Machine-learning estimates, not calculations

{"formula": "monoclinic HfZrO4(102) [ferroelectric hafnia (210)] covered by AlTi4N3(0001)", "xc": "ML-predicted r2SCAN+rVV10", "remark": "this method failed a lab check: work of separation", "work of separation per unit area [J/m²]": 2.4}
{"formula": "Ge2Sb2Te5(0001) covered by Ag(110)", "xc": "ML-predicted r2SCAN+rVV10", "remark": "this method failed a lab check: work of separation", "work of separation per unit area [J/m²]": 0.9}
{"formula": "Co(0001) bonded to Sc-terminated ScB2(11−21)", "xc": "ML-predicted r2SCAN+rVV10", "remark": "this method has passed no lab check, and failed one on pairs that react", "interface separation energy [J/m²]": 2.8}
{"formula": "ThN(100) covered by Ca(100)", "xc": "ML-predicted r2SCAN+rVV10", "work of separation per unit area [J/m²]": 1.1}
{"formula": "Ga(010) bonded to HfC(001)", "xc": "ML-predicted r2SCAN+rVV10", "remark": "this method has passed no lab check, and failed one on pairs that react", "interface separation energy [J/m²]": 2}
{"formula": "InAs(110) covered by FeAl6(100)", "xc": "ML-predicted r2SCAN+rVV10", "remark": "this method failed a lab check: work of separation", "work of separation per unit area [J/m²]": 1.4}
{"formula": "BaCeO3(001) covered by RuTe2(110)", "xc": "ML-predicted r2SCAN+rVV10", "work of separation per unit area [J/m²]": 0.9}
{"formula": "AlP(100) covered by TiRu(110)", "xc": "ML-predicted r2SCAN+rVV10", "remark": "this method failed a lab check: work of separation", "work of separation per unit area [J/m²]": 2.9}
{"formula": "P4/mbm Ta3B2(111) on P-62m TaN(10-11)", "xc": "ML-predicted r2SCAN+rVV10", "work of separation per unit area [J/m²]": 4}
{"formula": "InGaO3(0001) covered by BaMoO4(101)", "xc": "ML-predicted r2SCAN+rVV10", "work of separation per unit area [J/m²]": 0.4}
{"formula": "CoSi(110) covered by PmPo(100)", "xc": "ML-predicted r2SCAN+rVV10", "work of separation per unit area [J/m²]": 1.7}
{"formula": "Pm-3m FeCo(110) on P-3m1 Ta2C(01-11)", "xc": "ML-predicted r2SCAN+rVV10", "work of separation per unit area [J/m²]": 4.5}
{"formula": "Cmcm Pd3Te2(010) on R-3m NaInS2(10-14)", "xc": "ML-predicted r2SCAN+rVV10", "remark": "this method failed a lab check: work of separation", "work of separation per unit area [J/m²]": 1}
{"formula": "Ni3C(01-12) covered by Co2MnSi(111)", "xc": "ML-predicted r2SCAN+rVV10", "work of separation per unit area [J/m²]": 4.4}
{"formula": "FeAl3Si2(001) covered by TiRu(100)", "xc": "ML-predicted r2SCAN+rVV10", "work of separation per unit area [J/m²]": 5.4}
{"formula": "LaMg2(111) covered by FePd(001)", "xc": "ML-predicted r2SCAN+rVV10", "work of separation per unit area [J/m²]": 3.2}
{"formula": "Sr(001) bonded to PtCoO2(01−12)", "xc": "ML-predicted r2SCAN+rVV10", "remark": "this method has passed no lab check, and failed one on pairs that react", "interface separation energy [J/m²]": 2.2}
{"formula": "Pt3Sn(111) bonded to Ti-terminated Ti2SC(0001)", "xc": "ML-predicted r2SCAN+rVV10", "remark": "this method has passed no lab check, and failed one on pairs that react", "interface separation energy [J/m²]": 4.9}
{"formula": "KCl(100) covered by TcP3(100)", "xc": "ML-predicted r2SCAN+rVV10", "work of separation per unit area [J/m²]": 0.2}
{"formula": "BiTi8O7(010) covered by InTe(111)", "xc": "ML-predicted r2SCAN+rVV10", "work of separation per unit area [J/m²]": 1.1}
{"formula": "LaP(100) covered by PbTe(100)", "xc": "ML-predicted r2SCAN+rVV10", "work of separation per unit area [J/m²]": 0.7}
{"formula": "Ga(010) bonded to CaCO3(10−14)", "xc": "ML-predicted r2SCAN+rVV10", "remark": "this method failed a lab check: a work of adhesion's change between two substrates", "interface separation energy [J/m²]": 0.5}
{"formula": "SrO(100) covered by BaHfN2(001)", "xc": "ML-predicted r2SCAN+rVV10", "work of separation per unit area [J/m²]": 0.5}
{"formula": "La(111) bonded to Y2Si2O7(111)", "xc": "ML-predicted r2SCAN+rVV10", "remark": "this method failed a lab check: a work of adhesion's change between two substrates", "interface separation energy [J/m²]": 1.3}